Predictions of a model fitted to DFT for real and hypothetical materials (not calculations).

| formula | space group | functional | remark | result |
|---|---|---|---|---|
| Ti4MoC3N2 | P63/mmc | ML-r2SCAN | - | phonon-limited resistivity at 300 K 44 μΩ cm |
| bilayer TaNiTe5 | - | ML-r2SCAN+rVV10 | this method failed a lab check | work of separation 0.35 J/m² |